Estimates, from a fitted model

Columns: ML-estimated band gap [eV]; ML-estimated formation enthalpy [eV per atom]; ML-estimated thermal conductivity k [W m⁻¹ K⁻¹]; ML-estimated volume per atom [Å³ per atom]; ML-estimated incompressibility [gigapascals]
Bi4KO12Ta3 | 3.27, -2.19, 1.39, 14.3, 99
As3CuK2Se6 | 1.44, -0.52, 0.81, 27, 20.7
KEuGe0.08Si0.92S4 | 1.74, -1.54, 1.42, 25, 29.6
Sn0.95In0.04Cr0.008Al0.032Te | 0.29, -0.30, 1.33, 32, 35.9
K3MoCl5.8Br0.2 | 2.84, -1.84, 0.88, 29, 17.6
Cs2Cd0.37Hg5.63S7 | 1.67, -0.55, 0.465, 28, 36.8
Li0.98Mn0.9Cu0.1O2 | 1.69, -2.12, 3.80, 9.1, 114
Cu2KS4V | 1.46, -0.87, 1.60, 22, 30.3
Zn0.98In0.02Se | 2.65, -0.85, 9.9, 23, 63
Cl5Pb2Rb (I4/mcm, tetragonal) | 4.36, -1.50, 0.468, 29, 18.4
Sn0.01SGe0.99 | 1.58, -0.36, 1.84, 21, 36.7
NaPdPO4 | 2.16, -2.01, 3.61, 13.2, 44.1
Cu7AsSe6 | 0.82, -0.17, 0.84, 18.9, 65
Sn0.57Ca0.43Se | 1.23, -1.18, 1.06, 27, 49.1
CsGdMgO3 | 5.48, -2.98, 1.77, 17.1, 75
In0.03Al0.97Sb | 1.66, -0.25, 22.2, 29, 56
Cs0.8Rb0.2AlF4 | 10.30, -3.68, 1.59, 15.6, 39.8
Dy4O4Te4Ti | 0.15, -2.64, 1.61, 21, 54
SbSe0.97S0.03I | 1.65, -0.27, 0.80, 31, 20.9
BrErO | 5.59, -3.28, 3.73, 20, 44.9
Zr0.09Ti0.91S3 | 1.07, -1.28, 3.19, 18.5, 47.5
Ce2K2S9Sb2 | 1.77, -1.28, 0.97, 27, 26.4
Ba6CrN6 | 0.42, -0.88, 1.55, 24, 42.1
La0.19B0.81H3 | 6.46, -0.20, 3.48, 10.7, 17.6